ML-HSE06 gives a-Si20.2Ta11Sc4.3O45.2N19.4 (remark: a learned potential made the glass) a predicted band gap including tail states of 3.6 eV.

ML-r²SCAN predicts that amorphous Al53As34Y13 oxynitride with 5% N (remark: a learned potential made the glass) has a predicted band gap including tail states of 3.5 eV.

ML-HSE06 gives amorphous Si52Al48 oxynitride with 24% N (remark: a learned potential made the glass) a predicted band gap including tail states of 4.6 eV.

ML-HSE06 predicts that a-Si18Y16.1Sc4.2O52.5N9.3 (remark: a learned potential made the glass) has a predicted band gap including tail states of 4.7 eV.

ML-r²SCAN gives amorphous Al51Si29Ta20 oxynitride with 21% N (remark: a learned potential made the glass) a predicted band gap including tail states of 3.0 eV.

ML-HSE06 gives amorphous gallium-gold-tellurium-selenium (20 at.% Ga, 2 at.% Au, 63 at.% Te and 15 at.% Se) (remark: a learned potential made the glass) a predicted bandgap without tail states of 1.3 eV.

ML-r²SCAN predicts that a-Ge21.9Y15.1La2.8O39.8N20.5 (remark: a learned potential made the glass) has a predicted band gap including tail states of 3.0 eV.

ML-r²SCAN gives amorphous Al78Sc22 oxynitride with 23% N (remark: a learned potential made the glass) a predicted band gap including tail states of 3.2 eV.

ML-r²SCAN predicts that a-Si-La-Al-Y-O (cation ratio Si:La:Al:Y = 47:34:15:4) (remark: a learned potential made the glass) has a predicted band gap including tail states of 4.5 eV.

ML-HSE06 predicts that amorphous Sb71Al29 oxide (remark: a learned potential made the glass) has a predicted band gap including tail states of 3.7 eV.

ML-r²SCAN+D3 gives amorphous arsenic-selenium-sulfur (20 at.% As, 66 at.% Se and 14 at.% S) (remark: a learned potential made the glass) a predicted bandgap without tail states of 1.7 eV.

ML-HSE06 gives amorphous Ta68Ba25Si7 oxide (remark: a learned potential made the glass) a predicted band gap including tail states of 4.8 eV.